orthorhombic Rb2TiO3 (space group No. 64) was studied in ML-HSE06, of the electrons alone, at long wavelengths, where its n equals 1.67.

Within ML-DFT-PBEsol, LaTi2N3 (space group P-3m1) is found to have an elastic modulus of 339 GPa.

Within ML-r2SCAN and HSE06, orthorhombic Sr2LaCu2GaO7 (space group No. 46) is found to have a maximum e_33 over all directions of 0.50 C/m².

triclinic C9H5ClN2OS (space group No. 2) was studied in ML-r2SCAN + spin-orbit coupling, where its r2SCAN band gap with spin-orbit coupling equals 2.65 eV.

Within ML-r2SCAN+rVV10 shifted to the HSE06 gap, trigonal CsRb2At3 (space group No. 164) is found to have an estimated excess of the optical onset over the energy gap of 0.030 eV.

orthorhombic HfCu7Al5 (space group No. 44) was studied in ML-DFT-r2SCAN, where its maximum integrated spin magnetization within an atomic sphere equals 0.28 Bohr magnetons.

Within ML-DFT-r2SCAN, monoclinic MnPd8Cu2 (space group No. 12) is found to have a width of the hyperbolic region of 0.000 eV.

R-3m Ti5Al2C3(0001) on Im-3m Cr(111) was studied in ML-r2SCAN+rVV10, where its contact potential difference Φ(Ti5Al2C3) − Φ(Cr) equals 0.86 eV.